Surrogate-model predictions

[surrogate r2SCAN+rVV10] BaZnF4 (010) (Cmc21)/CdSnP2 (110) (I-42d): ideal work of separation (W_sep) = 0.6 J/m^2
[surrogate r2SCAN+rVV10] PtCoO2 (01-12) (R-3m)/CrSi2 (10-10) (P6222) (remark: this method failed a lab check: work of separation): ideal work of separation (W_sep) = 2.85 J/m^2